# Learned estimates of DFT results for known or invented materials

ML-r²SCAN+rVV10 run on amorphous hafnium niobium tantalum oxide (Hf0.51Nb0.38Ta0.11O2.245) (remark: a learned potential made the glass) finished: density = 7.1 g/cm³
ML-r²SCAN with hybrid band edges run on amorphous B1O1.29P0.14 on Si (remark: a learned potential made the glass; this method failed a lab check) finished: electron barrier = 3.7 eV
ML-HSEsol run on CaSb2O4 (P42/mbc) finished: electronic permittivity = 3.8
ML-DFT-r2SCAN run on Tb2NbSe3 (terbium niobium selenide) (C2/m, #12) (remark: without LO-TO splitting) finished: top optical phonon = 226 cm-1
ML-r²SCAN+rVV10 run on Ba2CaWO6 (barium calcium tungsten oxide) (I4/m, #87) finished: bulk modulus = 130 GPa
ML-DFT-r2SCAN run on AgAlHfO4 (silver aluminum hafnium oxide) (I-4, #82) finished: electronic permittivity = 3.1
ML-r²SCAN+U run on Cs3MnI5 (I4/mcm) finished: shear modulus = 6 GPa
ML-r²SCAN+rVV10 run on Cd2OS (P3m1, #156), at 300 kelvin finished: isotopically pure lattice thermal conductivity = 6 W/(m K)
ML-r²SCAN+rVV10 run on amorphous Zr-H (23 at.% H, balance Zr, density 2.505 g/cm³) (remark: a learned potential made the glass) finished: Young's modulus = 94 GPa
ML-HSE06, on the structure from r²SCAN+U run on Cu2CdTiO5 (C2/m) finished: electronic permittivity = 4.9
ML-DFT-r2SCAN run on Zr2GaC (zirconium gallium carbide) (Cmcm, #63) finished: shear modulus = 96 GPa
ML-DFT-r2SCAN run on crystalline HfWN2 on amorphous ZrO2 with 7 O/nm² between them (remark: a learned potential made the glass; this method failed a lab check) finished: effective work function = 4.4 eV
ML-DFT-r2SCAN run on Tl2CuCdF6 (I4/mmm) finished: mean electron mass = 9 m_e
ML-DD-r²SCANH with spin-orbit coupling run on Tl2Cr2SnSe6 (thallium chromium tin selenide) (C2/m, #12) finished: predicted band gap = 0.8 eV
ML-DFT-r2SCAN run on LuCuOS (P4/nmm, #129) finished: electronic permittivity by r2SCAN = 6.6
ML-r²SCAN+rVV10 run on hexagonal Ti2GaC (0001)/hexagonal MoTe2 (0001) interface, coincidence cell 2 (remark: this method failed a lab check) finished: work of separation = 1.9 J/m²
ML-DFT-r2SCAN run on TaIrB (tantalum iridium boride) (Pnma, #62), (210)-oriented surface finished: work function = 4.8 eV
ML-DFT-r2SCAN run on KAlGe (P-6m2), neutral Al vacancy, Al-rich finished: defect formation energy = 1.7 eV
ML-r²SCAN+rVV10 run on monolayer SnS2/Ta2Se interface finished: unrelaxed work of separation = 0.4 J/m²
ML-DFT-HSE06 run on Tl3CaHgTa3O14 (P-3, #147) finished: predicted band gap = 2.4 eV
an ML model of a dielectric-dependent hybrid+SOC run on SrSn0.25Ti0.75O3/KTa0.75Nb0.25O3 heterostructure, coherently strained to (001)-oriented La0.5Bi0.5AlO3 (remark: this method failed a lab check) finished: electron barrier from the first layer into the second = -0.4 eV
ML-DFT-r2SCAN run on ZnSbBr (Cmcm), (111) surface finished: ionization energy = 5.3 eV
ML-r²SCAN with HSE06's shift run on amorphous Hf29.2Si4.8O62N4 (remark: a learned potential made the glass; this method failed a lab check) finished: predicted Tauc gap = 4.8 eV
ML-r²SCAN+rVV10 run on LaY4Se6 (lanthanum yttrium selenide) (I4132, #214) (remark: without LO-TO splitting) finished: top optical phonon = 215 cm-1